Machine-learning estimates, not calculations

According to ML-HSE06, Ga on Be's site next to interstitial O in wurtzite BeO (space group P63mc) has a charge-neutral pair binding energy of 3.29 eV.

At the ML-HSE06 level, the In_Mg substitutional defect with the Mg monovacancy as its nearest neighbour in rock-salt MgO shows a binding energy (positive if they attract) (between neutral defects) of 5.93 eV.

According to ML-HSE06, calcium substituting for silicon paired with oxygen at a nitrogen site in beta-Si3N4 (space group P63/m) has a binding energy with the Fermi level at the valence band's top of 1.25 eV.

At the ML-estimated HSE06 level, the Mg_Hf-H_i pair in HfZrO4 (space group Pc) (an ordered alloy) shows a charge-neutral pair binding energy of 4.82 eV.

According to ML-HSE06, a nearest-neighbor pair of a copper atom occupying a zinc site and aluminum at a zinc site in zinc-blende ZnTe has a binding energy, neutral complex from neutral partners of 2.32 eV.

According to ML-estimated HSE06, the Li interstitial next to one K atom in an interstitial position in cubic GaAs has an energy gain upon K_i(+1) + Li_i(+1) → K_i–Li_i(+2) of -0.24 eV.

At the ML-predicted HSE06 level, Ca on Ge's site next to Cd on Ge's site in alpha-quartz GeO2 shows a complex binding energy for total charge -1 of 1.64 eV.

At the ML-predicted HSE06 level, a complex of a N_O substitution and S at an O site in wurtzite ZnO (space group P63mc) shows a binding energy (positive if they attract) (N_O(+3) + S_O(0) → N_O–S_O(+3)) of 0.7 eV.

At the surrogate HSE06 level, a vacancy on the Ge sublattice and one Fe atom in an interstitial position on neighbouring sites in diamond-cubic Ge (space group Fd-3m) shows a binding energy with pair and constituents neutral of 1.96 eV.

At the ML-predicted HSE06 level, Al on C's site next to interstitial Na in diamond shows a binding energy (positive if they attract) (Al_C(-1) + Na_i(+1) → Al_C–Na_i(0)) of 1.3 eV.

At the ML-estimated HSE06 level, a complex of cadmium replacing an indium atom and substitutional cadmium on the indium sublattice in cubic In2O3 shows a fixed-charge binding energy (q = -2) of -0.37 eV.

According to surrogate HSE06, the V_Si-K_i pair in 3C-SiC has an energy lowering upon pairing, v_Si(-1) + K_i(+1) → v_Si–K_i(0) of 2.03 eV.